Surrogate-model predictions for real and hypothetical materials (not simulated directly)

[ML-r²SCAN+rVV10 with HSE06 band edges] rhombohedral PtTe(0001)/Ag2P3(111) [Fmmm] stack (remark: this method failed a lab check): electron barrier = 0.69 eV
[ML-r²SCAN+rVV10] 1L SnSe contacted by Pb(111): unrelaxed work of separation = 0.51 J/m²
[ML-r²SCAN+rVV10] orthorhombic Y4As2S9 (space group No. 60): mean electron effective mass = 0.98 electron masses
[ML-r²SCAN] rhombohedral MnHfO3 (space group No. 148), (10-14)-oriented surface: adsorption energy of S by r2SCAN = -0.13 eV
[ML-r²SCAN] hexagonal PbTc6Sn6 (space group No. 191): bulk modulus = 143 GPa
[ML-r²SCAN+rVV10] film of cubic Fe3O4(100) on cubic NiMnSb(111) (remark: this method failed a lab check): work of separation = 2.28 J/m²
[ML-r²SCAN] hexagonal LaZnSi (space group No. 194), (11-28)-oriented surface: work function = 3.36 eV
[ML-r²SCAN+rVV10 with HSE06 band edges] orthorhombic Cr3C2(001)/LaAlS3(100) [Pm-3m] stack, coincidence cell 2 (remark: this method failed a lab check): electron barrier = -0.33 eV
[ML-r²SCAN+rVV10 with HSE06 band edges] tetragonal MoO2(100)/tetragonal AgInSe2(101) stack (remark: this method failed a lab check): electron barrier = 0.33 eV
[ML-r²SCAN+D3] melt-quenched amorphous As25Sb28S47 (remark: a learned potential made the glass): formation energy = -0.09 eV/atom
[ML-r²SCAN+D3] amorphous Ge45Si18Te37 (remark: a learned potential made the glass): formation energy = 0.07 eV/atom
[ML-r²SCAN] MnIr3V4 (space group R-3m), (01-18) surface: surface energy = 2.42 J/m²
[ML-r²SCAN+rVV10] monoclinic C6H5FP2O4 (space group No. 7): mean electron effective mass = 4.5 electron masses
[ML-r²SCAN] HfGa3 on GaAs(110): interface energy = 0.99 J/m²
[ML-r²SCAN+rVV10 with HSE06 band edges] face-centered cubic Al(110)/cubic RbF(100) stack (remark: this method failed a lab check): electron barrier = 1.28 eV
[ML-r²SCAN+rVV10] monoclinic Mn2VSbO6 (space group No. 14), absolute temperature 300 K: isotopically pure lattice thermal conductivity = 4.8 W/(m K)
[ML-r²SCAN] stack with a mixed oxide of carbon (75%) and tantalum (25%) between amorphous SiO2 and amorphous HfO2 (remark: a learned potential made the glass; this method failed a lab check; the HfO2 is largely crystalline): threshold shift = -0.512 V
[ML-HSE] monoclinic MgZn4Cd3Se8 (space group No. 5): formation energy = -0.88 eV per atom
[ML-r²SCAN] melt-quenched amorphous 69.6SnO2-10.5Ga2O3-12.2CaO-7.7WO3 (mol%) (remark: a learned potential made the glass): static dielectric constant = 14.0
[ML-r²SCAN] rhombohedral Cs2Rh3Ge (space group No. 166), (01-15)-oriented surface: surface energy = 0.42 J/m²
[ML-r²SCAN+rVV10 with HSE06 band edges] rhombohedral CsPt2Te3 (space group No. 166), tellurium on the platinum site (remark: further charges may be stable): transition level above valence band (+1/0) = 0.33 eV
[ML-r²SCAN+rVV10] melt-quenched amorphous Hf0.4Al0.29Y0.17Si0.14O0.725N0.697 (remark: a learned potential made the glass): Young's modulus = 152 GPa
[ML-PBEsol+SOC] monoclinic ScCdSn (space group No. 10): resistivity at 300 K = 30.1 μΩ cm
[ML-r²SCAN+rVV10] monolayer WSSe (S side down) on Zr(0001): unrelaxed work of separation = 2.68 J/m²
[ML-r²SCAN+rVV10] melt-quenched amorphous As71Ge13Se16 (remark: a learned potential made the glass): formation energy = 0.06 eV/atom
[ML-r²SCAN+rVV10] Mg4GaSb4 (space group P42/nmc): predicted band gap = 0.00 eV
[ML-r²SCAN+D3] melt-quenched amorphous Sb6As12Se68S14 (remark: a learned potential made the glass): formation energy = 0.03 eV/atom
[ML-r²SCAN+rVV10] melt-quenched amorphous Al0.64Si0.25Sc0.11O0.65N0.65 (remark: a learned potential made the glass): Young's modulus = 183 GPa
[ML-r²SCAN] amorphous Si52La37Al11 oxide (remark: a learned potential made the glass): predicted gap with tail states = 4.52 eV
[ML-r²SCAN] La17Sn6RuO36 (space group P1): static dielectric constant = 18.6
[ML-HSE] monoclinic CuScS2 (space group No. 12), hafnium at the scandium position (remark: further charges may be stable): transition level above valence band (+1/0) = 1.76 eV
[ML-r²SCAN] TaCr4As3S (space group C2/m) (remark: without LO-TO splitting): highest zone-center phonon frequency = 347 cm⁻¹